Machine-learning estimates for known or invented materials (not simulated directly).

* HgCs2Cl4 (space group Cm): ML-HSE estimated energy band gap 3.86 eV
* CdMgTe2 (space group Pc): ML-HSE estimated energy band gap 2.45 eV
* Fe3TlNb8CeS19 (space group P-1): ML-HSE estimated energy band gap 0.38 eV
* NbFeTe5 (space group P2_1/m): ML-HSE estimated energy band gap 0.00 eV
* AuKBr3 (space group C2/m): ML-HSE estimated energy band gap 0.93 eV
* AlGaSe2 (space group P-6m2): ML-G0W0 with spin-orbit coupling estimated energy band gap 2.23 eV
* In3Mn15Te24S4 (space group P1): ML-HSE estimated energy band gap 0.00 eV
* Cs5K6Rb2La2I19 (space group P1): ML-HSE estimated energy band gap 4.31 eV